This document contains no calculations or measurements, only machine-learned estimates of what each named method would give. Some random noise has been added.

Method: estimated HSE06; property: pair stabilization energy (energy saved by combining two neutral defects into a neutral complex); structure: the nearest-neighbour configuration of the N_O substitutional defect and the Bi_O substitutional defect in α-Al2O3; value: 1.9 eV.
Estimated HSE06 neutral binding energy (referenced to the two isolated neutral defects, positive if pairing is favoured) for one Y atom in place of a host In atom paired with one Re atom in place of a host In atom at nearest-neighbour distance in InP: 0.41 eV.
Based on estimated r2SCAN, the segregation energy (dopant energy at the best interface site minus that inside the semiconductor) for interstitial Sc at the interface between ZrGe and Ge(001) (remark: an idealized interface) is estimated at about -2.35 eV.
Here the interface segregation energy for a single S interstitial at the plane of contact between Zn and Si(111) (remark: an idealized interface) is given by estimated r2SCAN as about -1.8 eV.
We consider the Hf(0001)/CoSi(001) (FeSi structure) interface with C at 1.83 monolayer coverage (remark: this method has passed no lab check, and failed one on pairs that react), for which the estimated r2SCAN+rVV10 relaxed film-substrate work of separation is 2.0 J/m2.
Result for Fe(110)/La-ended La2SiO5(010) (X1 oxyorthosilicate structure) with 0.45 ML of N between film and substrate (remark: this method failed a lab check: a work of adhesion's change between two substrates), estimated r2SCAN+rVV10 level, work of separation after relaxation: 1.2 J/m².
In this work, the interstitial trapping energy for the P3V cluster in silicon with the H interstitial attached (remark: all defects neutral) at the estimated HSE06 level is 2.72 eV.
For the work of separation (relaxed, with the impurity staying on whichever surface gives the lower energy) of Ru(0001) bonded to β-silicon nitride-type Si3N4(10-10) with an amount of H equivalent to 1/3 ML in between (remark: this method failed its lab check), estimated r2SCAN+rVV10 yields 1.6 J/m².
The estimated r2SCAN number for the solute segregation energy (energy with the dopant at its preferred interface site less that with it in the semiconductor) of an extra Ni atom between lattice sites at the junction of Sc5Si3 (Mn5Si3 type) and Si(111) (remark: an idealized interface) is -1.9 eV.
Next is interstitial F at the interface of Si(111) with an overlayer of CaGe2 (CaSi2 type) (remark: an idealized interface), where estimated r2SCAN puts the best-site segregation energy at -2.72 eV.
The estimated r2SCAN prediction for the interface segregation energy (referenced to the dopant inside the semiconductor, negative if the best interface site attracts it) of the Pt2Ge/Si(111) interface with B at a site normally held by Si (remark: an idealized interface) is about 0.03 eV.
With the estimated HSE06 functional, the pair binding energy for silicon with Ni substituting for Si sitting right next to the Co interstitial (remark: all defects neutral) works out to 1.7 eV.
For a system consisting of F substituting for Ge adjacent to a single S interstitial in SiGe (F-43m) (remark: all defects neutral), the estimated HSE06 pair binding energy is about 3.5 eV.
Result for one Cl atom in an interstitial position at the buried interface of amorphous HfSiO4-covered Si(001) (remark: an idealized interface; a learned potential made the glass), estimated r2SCAN level, minimum segregation energy (interface minus semiconductor interior, at the most favourable site): -4.0 eV.
The estimated r2SCAN result for the dopant segregation energy of P on a host lattice site in the interfacial region of Ta2Si (CuAl2 type)/Si(001) (remark: an idealized interface) is -1.2 eV.
[estimated HSE06] The pairwise binding energy for the W interstitial and Mg occupying one Zn site side by side in zinc-blende ZnSe (remark: all defects neutral) is about 0.51 eV.
If you need the work of separation for Cu(001) in contact with V2C(111) (ζ-Fe2N structure) across an interface containing 1.1e15 Cl atoms per square centimetre (remark: not checked against measurements), estimated r2SCAN gives 0.4 J/m².
The pair binding strength (energy by which the neutral pair lies below its separate neutral constituents) obtained with estimated HSE06 for Si (Fd-3m) containing an extra vanadium atom between lattice sites and Nb at a site normally held by Si as nearest neighbours is 1.8 eV.
